| Compound | Symmetry | Theory | Bulk modulus [GPa] |
|---|---|---|---|
| Co(C5H3SeN4)(N3)·H2Se | P21/c | ML-r2SCAN+rVV10 | 17.4 |
| Ra3Mo2O9 | R-3c | ML-r2SCAN | 69 |
| B2FeN5Ti2 | P4/mbm, tetragonal | ML-r2SCAN | 235 |
| Cs2SnSe3 | C2/m | ML-r2SCAN+rVV10 | 14.8 |
| intermetallic Ca8Au2In | Cm, monoclinic | ML-r2SCAN | 28.1 |
| B3CY2 | Pmma, orthorhombic | ML-r2SCAN | 164 |
| zirconium nickel aluminum boride Zr2Ni2AlB6 | I-4m2, tetragonal | ML-r2SCAN | 225 |
| Nb2SiS | Pmm2 | ML-r2SCAN+rVV10 | 183 |